Machine-learning estimates, not calculations

P63/mmc Nb4AlC3(0001) on P21212 Pd7Se4(110) / ML-estimated r2SCAN+rVV10 / work of separation per unit area: 3.8 J/m2
AlO$_2$H (100) on a PbS (110) substrate / ML-estimated r2SCAN+rVV10 / work of separation per unit area: 0.51 J/m2
VH$_2$ (111) on a FeNi$_3$ (110) substrate / ML-estimated r2SCAN+rVV10 / work of separation per unit area: 3.57 J/m2
Pt$_6$Si$_5$ (001) on a SnSe (100) (Pnma) substrate / ML-estimated r2SCAN+rVV10 (remark: this method failed a lab check: work of separation) / work of separation per unit area: 1.11 J/m2
P6/mmm TiB2(10-12) on I41/amd Mo2N(001) / ML-estimated r2SCAN+rVV10 / work of separation per unit area: 4.56 J/m2
WB (001) on a NaInSe$_2$ (11$\bar{2}$0) substrate / ML-estimated r2SCAN+rVV10 (remark: this method failed a lab check: work of separation) / work of separation per unit area: 1.3 J/m2
KBr (110)–TiAl (101) interface / ML-estimated r2SCAN+rVV10 (remark: this method failed a lab check: a work of adhesion's change between two substrates) / interface separation energy: 0.43 J/m2
trigonal GeO$_2$ (10$\bar{1}$1) on a Cs$_2$ZrCl$_6$ (100) substrate / ML-estimated r2SCAN+rVV10 / work of separation per unit area: 0.29 J/m2
Ti$_2$AlC (0001) on an In$_6$WO$_{12}$ (0001) substrate / ML-estimated r2SCAN+rVV10 (remark: this method failed a lab check: work of separation) / work of separation per unit area: 4.12 J/m2
Ca$_2$Ge (001) on a KH (100) substrate / ML-estimated r2SCAN+rVV10 / work of separation per unit area: 0.57 J/m2
Fm-3m SrF2(111) on F-43m BeS(111)B / ML-estimated r2SCAN+rVV10 / work of separation per unit area: 0.89 J/m2
CuAu (110) on a ZrTe$_3$ (001) substrate / ML-estimated r2SCAN+rVV10 / work of separation per unit area: 1.06 J/m2
LaOCl (001)–Cu$_3$Au (111) interface / ML-estimated r2SCAN+rVV10 (remark: this method failed a lab check: a work of adhesion's change between two substrates) / interface separation energy: 0.48 J/m2
HfSi$_2$ (001) on a NbP (001) substrate / ML-estimated r2SCAN+rVV10 / work of separation per unit area: 3.74 J/m2
Pm-3m Fe4N(110) on P42/nmc Nb4O5(100) / ML-estimated r2SCAN+rVV10 / work of separation per unit area: 3.26 J/m2
CuTe (001) on a Ca$_4$Bi$_2$O (001) substrate / ML-estimated r2SCAN+rVV10 (remark: this method failed a lab check: work of separation) / work of separation per unit area: 0.57 J/m2
Fm-3m Cu(100) on Pnma NaMgF3(010) / ML-estimated r2SCAN+rVV10 (remark: this method failed a lab check: work of separation) / work of separation per unit area: 0.49 J/m2
Co$_2$Si (001) on a NbIr (101) substrate / ML-estimated r2SCAN+rVV10 / work of separation per unit area: 4.53 J/m2
PdSi (111) on an AuSn (10$\bar{1}$1) substrate / ML-estimated r2SCAN+rVV10 / work of separation per unit area: 1.89 J/m2
Sb$_2$Te (0001) on a RbLaO$_2$ (0001) substrate / ML-estimated r2SCAN+rVV10 (remark: this method failed a lab check: work of separation) / work of separation per unit area: 0.3 J/m2
Th (111) on a ThN (100) substrate / ML-estimated r2SCAN+rVV10 / work of separation per unit area: 2.13 J/m2
FePt (100) on a MgS (100) substrate / ML-estimated r2SCAN+rVV10 (remark: this method failed a lab check: work of separation) / work of separation per unit area: 1.47 J/m2
NbAs (103) on a RbO (011) substrate / ML-estimated r2SCAN+rVV10 (remark: this method failed a lab check: work of separation) / work of separation per unit area: 0.53 J/m2
I4/mcm Zr2Ni(110) on I4/mmm Mn3Ga(001) / ML-estimated r2SCAN+rVV10 / work of separation per unit area: 3.47 J/m2
LaGa$_2$ (0001) on a TbHg (100) substrate / ML-estimated r2SCAN+rVV10 / work of separation per unit area: 2.53 J/m2
LuIr$_2$ (100) on a ZnO (10$\bar{1}$0) substrate / ML-estimated r2SCAN+rVV10 (remark: this method failed a lab check: work of separation) / work of separation per unit area: 2.92 J/m2
Ir$_4$Si$_5$ (10$\bar{1}$) on a bcc W (100) substrate / ML-estimated r2SCAN+rVV10 / work of separation per unit area: 4.6 J/m2
Pm-3m TmMg(100) on F-43m BN(110) / ML-estimated r2SCAN+rVV10 (remark: this method failed a lab check: work of separation) / work of separation per unit area: 2.23 J/m2
P4/nmm PaAs2(001) on C2/m CuAl(001) / ML-estimated r2SCAN+rVV10 / work of separation per unit area: 2.01 J/m2
AgScSe$_2$ (0001) on an InSb (100) substrate / ML-estimated r2SCAN+rVV10 / work of separation per unit area: 1.13 J/m2
polar orthorhombic hafnia-type HfO$_2$ (100)–Ta (110) interface / ML-estimated r2SCAN+rVV10 (remark: this method failed a lab check: a work of adhesion's change between two substrates) / interface separation energy: 2.53 J/m2
AuSn (0001) on a HfMo$_2$ (100) substrate / ML-estimated r2SCAN+rVV10 / work of separation per unit area: 3.82 J/m2